Q: What does ML-DFT-r2SCAN give for Fe1 Mn3 P2 (Pmmm)?
A: The plasma frequency ω_p is 2.40 eV.